## amorphous In$_{0.65}$Al$_{0.35}$O$_{1.33}$N$_{0.12}$
ML-r²SCAN+rVV10 results
remark: a learned potential made the glass
density (d): 5.75 g/cm^3

## Sc$_6$AlNi$_4$Pt$_2$Au$_4$ (space group P1), nickel–scandium anti-site defect pair, charge: 0
ML-r²SCAN results
E$_f$ (close antisite pair): 1.58 eV

## Na$_2$Y$_2$Sc$_2$TeO$_{10}$ (space group P2$_1$/c)
ML-r²SCAN+rVV10 results
bulk elastic modulus: 127 GPa

## Cs$_3$AgCd$_2$F$_8$ (space group P$\bar{3}$m1)
ML-r²SCAN+rVV10 results
effective mass (holes): 10.7 m_e

## amorphous Ge30Si16Se49S5
ML-r²SCAN+D3 results
remark: a learned potential made the glass
formation energy: -0.22 eV/atom

## C$_4$H$_{14}$F$_2$N$_2$O (space group C2/c)
ML-r²SCAN+rVV10 results
effective mass (holes): 14.7 m_e

## film of RbSmO$_2$(10$\bar{1}$4) on aluminum fluoride (10$\bar{1}$4)
ML-r²SCAN+rVV10 with HSE06 band edges results
remark: 4f levels left out
VBO (RbSmO$_2$ relative to AlF$_3$): 5.47 eV

## Y$_2$ZrAlSnTe$_4$ (space group I4/mmm)
ML-r²SCAN results
rigidity modulus: 37.9 GPa

## Sr2InTaO6 (space group C2/m)
ML-r²SCAN results
high-frequency dielectric constant: 4.08

## Rb$_2$Al$_4$SnTe$_8$ (space group C2)
ML-r²SCANh results
low-frequency dielectric constant: 12.4

## Ag$_{0.5}$K$_{0.5}$SbO$_3$/barium zirconate interface, strained to KTaO$_3$ (001)
an ML model of a dielectric-dependent hybrid + spin-orbit coupling results
remark: this method failed a lab check
VBO (K$_{0.5}$Ag$_{0.5}$SbO$_3$ relative to BaZrO$_3$): 0.63 eV

## K$_2$GeSe$_3$ (space group P$\bar{1}$), chlorine replacing germanium
ML-r²SCAN+rVV10 with HSE06 band edges results
remark: further charges may be stable
(1-/0) thermodynamic transition level above the valence band edge: 1.31 eV

## Sb (space group R-3m), dilute Ti solute
ML-r²SCAN+rVV10 results
dissolution energy from the elemental solute: 0.70 eV

## calcium fluoride (110) deposited on gold(111)
ML-r²SCAN+rVV10 results
remark: this method failed a lab check
ideal work of separation (W$_{sep}$): 0.52 J/m2

## Ag2HgSnTe4 (silver mercury tin telluride) (space group I-4), (110) surface plane
an ML model of the study of adsorption in HSE06 (starting from r²SCAN+rVV10's structures) results
E$_{ads}$ of CO (HSE06): -0.18 eV

## crystalline TiZrN$_2$–amorphous alumina interface
ML-r²SCAN results
remark: a learned potential made the glass; this method failed a lab check
EWF: 3.21 eV

## BeHfN$_2$ (space group I$\bar{4}$2d), scandium replacing hafnium
ML-DD-RSH-CAM results
remark: further charges may be stable
(0/1+) thermodynamic transition level above the valence band edge: 0.64 eV

## ML arsenene/platinum(110) interface
ML-r²SCAN+rVV10 results
unrelaxed work of adhesion: 2.74 J/m2

## AgTaO3/KTaO3 on SrSnO3(001)
an ML model of a dielectric-dependent hybrid + spin-orbit coupling results
remark: this method failed a lab check
VBO (AgTaO$_3$ relative to KTaO$_3$): 0.53 eV

## NaScSe$_2$(0001) (space group R$\bar{3}$m)
ML-r²SCAN+rVV10 results
IP: 2.81 eV

## Li$_4$ThTe$_4$ (space group P$\bar{3}$m1), iodine replacing tellurium
ML-DD-RSH-CAM results
remark: further charges may be stable
(0/1+) thermodynamic transition level above the valence band edge: 2.40 eV

## Sr$_4$AlSn$_3$ (space group Pmm2)
ML-r²SCAN results
estimated bandgap: 0.00 eV

## amorphous Al$_{0.6}$Si$_{0.4}$O$_{1.17}$N$_{0.35}$
an ML model of a learned potential results
mass per unit volume: 2.79 g/cm^3

## Na$_3$Sc$_2$V$_3$O$_{12}$ (space group C2/c)
ML-HSE06 results
estimated bandgap: 4.72 eV

## titanium(0001) deposited on Sr$_3$Sn$_2$O$_7$(100)
ML-r²SCAN+rVV10 results
remark: this method failed a lab check
ideal work of separation (W$_{sep}$): 1.87 J/m2

## In$_{0.8125}$Ga$_{0.1875}$As$_{0.5625}$P$_{0.4375}$/Al$_{0.4375}$In$_{0.5625}$As interface, strained to GaSb (001)
ML-HSE06 + spin-orbit coupling results
remark: this method failed a lab check
CBO (In$_{0.5625}$Al$_{0.4375}$As relative to In$_{0.8125}$Ga$_{0.1875}$As$_{0.5625}$P$_{0.4375}$): 0.34 eV

## ScPd$_4$Bi (space group F$\bar{4}$3m)
ML-r²SCAN results
bulk elastic modulus: 137 GPa

## Zr$_6$MoIn$_5$(121) (space group P4/m)
an ML model of the study of adsorption in HSE06 (starting from r²SCAN+rVV10's structures) results
HSE06 adsorption energy of H: -1.30 eV

## Hf$_2$B$_2$C(10$\bar{1}$2) (space group P6$_3$/mmc)
ML-r²SCAN results
work function: 3.81 eV

## film of barium selenide (100) on strontium pyroniobate (010)
ML-r²SCAN+rVV10 with HSE06 band edges results
VBO (BaSe relative to Sr$_2$Nb$_2$O$_7$): 2.70 eV

## CuMnNiO$_4$(100) (space group Pnma)
ML-r²SCAN results
IP: 5.29 eV

## Cs$_3$Co(CN)$_6$ (space group P2$_1$/c)
ML-r²SCAN results
electron effective mass: 37 m_e